Estimates, from a fitted model

IIRC the ML-estimated relative permittivity of Ca₂ZnTeO₆ is around 18.0.
IIRC the ML-estimated relative permittivity of LiFeF₄ [P2₁/c] is around 8.0.
IIRC the ML-estimated relative permittivity of MgO7Sn2Sr2 is around 16.8.
IIRC the ML-estimated relative permittivity of Y4SiSe8 is around 22.1.
IIRC the ML-estimated relative permittivity of PbIrO4 is around 12.9.
IIRC the ML-estimated relative permittivity of Ca2NI is around 10.6.